Predictions of a model fitted to DFT for real and hypothetical materials.

According to ML-r²SCAN+rVV10 with HSE06 band edges, HgCdTe₂(100) (P4̄m2) [zincblende (110)] covered by BN(0001) (P6₃/mmc), fit 2 has a hole barrier from BN into HgCdTe₂ of -1.6 eV.
According to ML-r²SCAN+rVV10 with HSE06 band edges, Zn₂PN₃(100) (Cmc2₁) covered by NbBO₄(110) (I4₁/amd) has a hole barrier from NbBO₄ into Zn₂PN₃ of -3.0 eV.
At the ML-r²SCAN+rVV10 with HSE06 band edges level, GaSe(0001) (P6₃/mmc) covered by YN(100) (Fm3̄m) shows a hole barrier from YN into GaSe of 1.3 eV.
At the ML-r²SCAN+rVV10 with HSE06 band edges level, BaO(100) (Fm3̄m) covered by CaWO₄(001) (I4₁/a) shows a hole barrier from CaWO₄ into BaO of -3.0 eV.
According to ML-r²SCAN+rVV10 with HSE06 band edges, MgTe₂(110) (Pa3̄) covered by InI(010) (Cmcm) has a hole barrier from InI into MgTe₂ of 0.4 eV.
According to ML-r²SCAN+rVV10 with HSE06 band edges, I4/mcm CsN3(112) on Pnma BaCu2Se2(001) has a hole barrier from CsN₃ into BaCu₂Se₂ of -2.3 eV.
At the ML-r²SCAN+rVV10 with HSE06 band edges level, P63mc CdSe(11-20) on I4122 CdAs2(110) shows a hole barrier from CdSe into CdAs₂ of -0.8 eV.
According to ML-r²SCAN+rVV10 with HSE06 band edges, La₂O₂S(0001) (P3̄m1) covered by Ga₂O₃(100) (C2/m) has a hole barrier from Ga₂O₃ into La₂O₂S of -1.5 eV.
According to ML-r²SCAN+rVV10 with HSE06 band edges, Pm-3m KTaO3(100) on Pnma YCuS2(100) has a hole barrier from KTaO₃ into YCuS₂ of -2.5 eV.
According to ML-r²SCAN+rVV10 with HSE06 band edges, KCl(100) (Fm3̄m) covered by ZnCl₂(100) (Pna2₁) has a hole barrier from ZnCl₂ into KCl of 0.3 eV.
At the ML-r²SCAN+rVV10 with HSE06 band edges level, SnO₂(100) (P4₂/mnm) covered by SrZnO₂(001) (Pnma) shows a hole barrier from SrZnO₂ into SnO₂ of 0.8 eV.
According to ML-r²SCAN+rVV10 with HSE06 band edges, Fm-3m PbF2(110) on I-42d CuGaSe2(101) has a hole barrier from PbF₂ into CuGaSe₂ of -2.7 eV.
At the ML-r²SCAN+rVV10 with HSE06 band edges level, Zn₃P₂(001) (P4₂/nmc) covered by MoTe₂(0001) (P6₃/mmc) shows a hole barrier from MoTe₂ into Zn₃P₂ of -0.8 eV.
According to ML-r²SCAN+rVV10 with HSE06 band edges, RbI(100) (Fm3̄m) covered by AlGaN₂(100) (Pmc2₁) [wurtzite (11-20)] has a hole barrier from AlGaN₂ into RbI of 0.4 eV.
According to ML-r²SCAN+rVV10 with HSE06 band edges, LaAlO₃(011̄2) (R3̄c) covered by Mg₃P₂(100) (Ia3̄) has a hole barrier from Mg₃P₂ into LaAlO₃ of 2.2 eV.
According to ML-r²SCAN+rVV10 with HSE06 band edges, Bi₂Al₄O₉(001) (Pbam) covered by BeO(0001)A (P6₃mc), fit 2 has a hole barrier from BeO into Bi₂Al₄O₉ of -1.7 eV.
According to ML-r²SCAN+rVV10 with HSE06 band edges, Cu₂ZnGeS₄(001) (I4̄2m) covered by CdS(101̄0) (P6₃mc) has a hole barrier from CdS into Cu₂ZnGeS₄ of -0.9 eV.
According to ML-r²SCAN+rVV10 with HSE06 band edges, PbS(100) (Fm3̄m) covered by KMgF₃(100) (Pm3̄m) has a hole barrier from KMgF₃ into PbS of -4.9 eV.
At the ML-r²SCAN+rVV10 with HSE06 band edges level, 4H SiC(0001)A covered by HfO₂(001) (P4₂/nmc) shows a hole barrier from HfO₂ into SiC of -2.7 eV.
At the ML-r²SCAN+rVV10 with HSE06 band edges level, InSiTe₃(0001) (P3̄1m) covered by KI(100) (Fm3̄m) shows a hole barrier from KI into InSiTe₃ of -0.7 eV.
At the ML-r²SCAN+rVV10 with HSE06 band edges level, TiS₃(101̄) (P2₁/m) covered by MoS₂(0001) (P6₃/mmc) shows a hole barrier from MoS₂ into TiS₃ of -0.1 eV.
At the ML-r²SCAN+rVV10 with HSE06 band edges level, ZrOS(110) (P2₁3) covered by MgI₂(0001) (P3̄m1) shows a hole barrier from MgI₂ into ZrOS of 0.0 eV.
According to ML-r²SCAN+rVV10 with HSE06 band edges, AgYTe₂(001) (P4̄2₁m) covered by HfO₂(110) (Pca2₁) has a hole barrier from HfO₂ into AgYTe₂ of -3.5 eV.
At the ML-r²SCAN+rVV10 with HSE06 band edges level, Sr₂Sn(100) (Pnma) covered by ZrS₃(001) (P2₁/m) shows a hole barrier from ZrS₃ into Sr₂Sn of -1.6 eV.
At the ML-r²SCAN+rVV10 with HSE06 band edges level, Cmc21 Ag2GeS3(010) on P-3m1 ZrS2(0001) shows a hole barrier from Ag₂GeS₃ into ZrS₂ of 0.7 eV.
According to ML-r²SCAN+rVV10 with HSE06 band edges, P-3m1 Nd2O3(0001) on Fm-3m Rb2SnCl6(111) (remark: 4f levels left out) has a hole barrier from Nd₂O₃ into Rb₂SnCl₆ of 1.9 eV.
According to ML-r²SCAN+rVV10 with HSE06 band edges, Pnma Sb2Se3(101) on Pca21 Bi2MoO6(100) has a hole barrier from Sb₂Se₃ into Bi₂MoO₆ of 2.0 eV.
According to ML-r²SCAN+rVV10 with HSE06 band edges, In₂O₃(0001) (R3̄c) covered by LaOBr(001) (P4/nmm) has a hole barrier from LaOBr into In₂O₃ of -1.1 eV.
According to ML-r²SCAN+rVV10 with HSE06 band edges, Rb₂HgO₂(110) (I4/mmm) covered by Hf₂N₂S(0001) (P3̄m1), fit 2 has a hole barrier from Hf₂N₂S into Rb₂HgO₂ of 1.8 eV.
At the ML-r²SCAN+rVV10 with HSE06 band edges level, LiF(100) (Fm3̄m) covered by AgBr(100) (Fm3̄m) shows a hole barrier from AgBr into LiF of 4.0 eV.
At the ML-r²SCAN+rVV10 with HSE06 band edges level, BaMoO₄(001) (I4₁/a) covered by Ba₃In₂O₆(001) (I4/mmm) shows a hole barrier from Ba₃In₂O₆ into BaMoO₄ of 2.0 eV.
At the ML-r²SCAN+rVV10 with HSE06 band edges level, CaCN₂(011̄2) (R3̄m) covered by CuBr(110) (F4̄3m) shows a hole barrier from CuBr into CaCN₂ of 1.1 eV.